Machine-learning estimates, not calculations

| Formula | Symmetry | System | Method | Migration barrier [eV] |
|---|---|---|---|---|
| C (carbon) | #227 | O interstitial migration, diamond-cubic, doubly positive | ML-HSE06 | 4.04 |
| InP (indium(III) phosphide) | - | C interstitial migration, doubly negative | estimated HSE06 | 1.35 |
| ZnO | P63mc | Ru migration by the interstitial mechanism, wurtzite, charge +4 | surrogate r²SCAN | 1.49 |
| AlN (aluminum nitride) | - | Ti interstitial migration, triply positive | ML-HSE06 | 2.09 |
| SiC | P63mc | N migration by the interstitial mechanism, 4H, charge +3 | ML-predicted r²SCAN | 1.67 |
| In2O3 (indium sesquioxide) | #206 | W–vacancy pair moving on the In sublattice, bixbyite, net charge 0 | surrogate HSE06 | 3.39 |
| HfO2 | Pca21 | Ru migration by the interstitial mechanism, polar orthorhombic, charge +1 | ML-HSE06 | 2.54 |
| Al2O3 (aluminium oxide) | #167 | W interstitial migration, corundum, net charge +6 | ML-predicted r²SCAN | 4.93 |
| CoSi2 (cobalt disilicide) | #225 | P–vacancy pair moving on the Co sublattice, fluorite-type | ML-r²SCAN | 2.88 |
| ZrSiO4 | I41/amd | Ga migration by the interstitial mechanism, zircon-type, charge +3 | ML-estimated HSE06 | 0.31 |
| Ga2O3 (gallia) | #12 | Ni interstitial migration, β-phase, triply positive | ML-HSE06 | 0.53 |
| Ge (germanium) | - | Ba–vacancy pair moving on the Ge sublattice, doubly positive | surrogate r²SCAN | 2.1 |